compound; space group; case; theory; remark; acceptor ionization energy (0/-) [eV]
CsBa9Mg2P3O22; P-1; Mg vacancy; ML-r2SCAN with HSE06 band edges; further charges may be stable; 1.13
Sr3Co(CN)3; P63/m; Si on N's site; ML-hybrid DFT (HSE06); further charges may be stable; 0.73
BN; F-43m; P on B's site; ML-DFT (r2SCAN); further charges may be stable; 5.71
In5AsSe9; P6_3cm; In vacancy (V_In); ML-r2SCAN+rVV10 with HSE06 band edges; further charges may be stable; 0.46
BeGeN2; Pna2_1; B replacing Ge (B_Ge); ML-r2SCAN with HSE06 band edges; further charges may be stable; 0.82
In2TeO6; P4_2/mnm; Co replacing In (Co_In); ML-r2SCAN with HSE06 band edges; further charges may be stable; 2.38
ordered LiGaTe0.5S1.5; C2; S vacancy (V_S); ML-r2SCAN with HSE06 band edges; further charges may be stable; 2.69
La2MgGeO6; R-3; Li on Mg's site; ML-hybrid DFT (HSE06); further charges may be stable; 0.51
YP7; P2_1/c; C replacing P (C_P); ML-r2SCAN with HSE06 band edges; further charges may be stable; 0.33
K3AgF4; I4/mmm; Ag-on-F antisite (Ag_F); ML-r2SCAN with HSE06 band edges; further charges may be stable; 3.25
Zn4(P2O6)3; C2/m; C on O's site; ML-r2SCAN+rVV10 with HSE06 band edges; further charges may be stable; 2.19
TaRuAs; F-43m; O replacing As (O_As); ML-hybrid DFT (HSE06); further charges may be stable; 0.54